MgZrGe2S9 [Cmc21, No. 36]; ML-r2SCAN+rVV10; hole mass: 1.6 m₀